Task: estimate the ML-HSE06 result for As(Ge) in monoclinic Na4PbGe2S6 [C2] (remark: further charges may be stable).
Answer: transition level above valence band (+1/0) 1.6 eV

Q: What does ML-r2SCAN+rVV10 give for non-crystalline W0.52N0.29Co0.19 (ρ = 2.234 g/cm³) (remark: a learned potential made the glass)?
A: The Young's modulus is 232 GPa.

Q: What does ML-r2SCAN+rVV10 give for the (11-216) surface of AgFeAl2O4 [P-6m2]?
A: The surface energy is 1.6 J/m2.

Q: What does ML-HSE06 give for orthorhombic La2S [Cmcm]?
A: The estimated band gap is 0.0 eV.

Task: estimate the ML-r2SCAN result for the (121) surface of TlAlO3 [Imma].
Answer: ionization energy 6.8 eV

Q: What does ML-HSE06 with spin–orbit coupling give for the Ge/In0.5Al0.25Ga0.25P interface on Al0.5625Ga0.4375As(001) (remark: this method failed a lab check)?
A: The electron barrier from the first layer into the second is 0.3 eV.

Task: estimate the ML-r2SCAN+rVV10 result for the interface between RuAl(110) and Ta2C(01−11) (remark: this method failed a lab check).
Answer: work of separation 4.2 J/m²

Task: estimate the ML-HSE06 with spin–orbit coupling result for the Zn0.375Cd0.625Se/Al0.125Ga0.875As0.8125Sb0.1875 interface on GaP0.5Sb0.5(001) (remark: this method failed a lab check).
Answer: electron barrier from the first layer into the second 0.4 eV

Q: What does ML-r2SCAN and HSE06 give for monoclinic PdAu2F8 [P21/c]?
A: The electronic permittivity is 3.0.

Task: estimate the ML model of the study of adsorption in HSE06 (starting from r2SCAN's structures) result for a (20-1)-oriented monoclinic La6CSe5 surface [C2/m].
Answer: adsorption energy of CO by HSE06 -1.4 eV

Task: estimate the ML-r2SCAN result for MgTaZn6 [Fm-3m].
Answer: energy of formation 0.0 eV/atom

Task: estimate the ML-r2SCAN+rVV10 with HSE06 band edges result for a HfO2(100) (P42/nmc)/MgGeP2(110) (I-42d) junction.
Answer: valence offset (film less substrate) -3.3 eV

Task: estimate the ML-HSE06 result for C6H4Cl2AlAs2 [P21/c].
Answer: estimated band gap 3.5 eV

Q: What does ML-r2SCAN+rVV10 with HSE06 band edges give for P4/nmm AcOCl(001) on P4/nmm BaHCl(001)?
A: The valence offset (film less substrate) is -1.1 eV.

Task: estimate the ML-r2SCAN+rVV10 result for trigonal KCu2PSe4 [P3121].
Answer: estimated band gap 1.1 eV

Task: estimate the ML-r2SCAN result for BP(001) covered by Pt3Te4.
Answer: interface energy 0.7 J/m²

Q: What does ML-r2SCAN with HSE06 band edges give for O on F's site in PtF4 [Fdd2] (in the growth that favours it most) (remark: further charges may be stable)?
A: The formation energy with Fermi level in mid gap is 0.8 eV.

Q: What does ML-r2SCAN+rVV10 give for Li(110) on TaN(10−10) (tungsten carbide structure) (remark: this method failed a lab check)?
A: The work of separation is 2.1 J/m².

Task: estimate the ML-r2SCAN result for monoclinic Ba2Co2ZrS5 [C2/m].
Answer: electronic permittivity 10

Q: What does ML-r2SCAN+rVV10 give for non-crystalline Hf0.29Se0.27Sb0.25Ge0.19 (remark: a learned potential made the glass)?
A: The Young's modulus is 57 GPa.

Q: What does ML-r2SCAN with HSE06 band edges give for Al(Zn) in monoclinic ZnGeAsP [Cc] (in the growth regime where the defect forms most readily) (remark: further charges may be stable)?
A: The formation energy with Fermi level in mid gap is 0.6 eV.

Task: estimate the ML-r2SCAN result for the (102) surface of ZrTaNi2 [Amm2].
Answer: work function 4.1 eV

Task: estimate the ML-r2SCAN+rVV10 result for monoclinic La3Pu3MnS15 [Cm].
Answer: bulk modulus 63 GPa

Q: What does an ML model of the study of adsorption in HSE06 (starting from r2SCAN's structures) give for a (10-12)-oriented hexagonal Sr5V3O13 surface [P-6]?
A: The adsorption energy of CO by HSE06 is -0.9 eV.

Q: What does ML-r2SCAN+U+rVV10 give for hexagonal Na2Cr2Ni7PdO12 [P63/mmc]?
A: The shear modulus is 78 GPa.

Q: What does ML-r2SCAN+rVV10 with HSE06 band edges give for the Ag(100)–single-layer MoTe2 interface (remark: this method failed a lab check)?
A: The electron barrier is 0.5 eV.

Task: estimate the ML-HSE06 result for hexagonal YCuO3 [P63cm].
Answer: estimated band gap 1.7 eV

Q: What does ML-HSE06 with spin–orbit coupling give for Zn0.625Mg0.375Se0.6875Te0.3125/ZnS0.25Se0.0625Te0.6875 on GaAs(001) (remark: this method failed a lab check)?
A: The hole barrier from the first layer into the second is -0.5 eV.

Q: What does ML-r2SCAN give for BiPO4 [P3121]?
A: The energy of formation is -2.1 eV/atom.

Task: estimate the ML-r2SCAN result for orthorhombic CaCuScTe2Se [Cmcm].
Answer: bulk modulus 52 GPa

Task: estimate the ML-r2SCAN result for orthorhombic Be2AlPN4 [Pmn21].
Answer: energy of formation -1.3 eV/atom

Q: What does ML-LDA give for a (01-12)-oriented rhombohedral Mn5Fe5Ga2 surface [R-3m]?
A: The work function is 4.7 eV.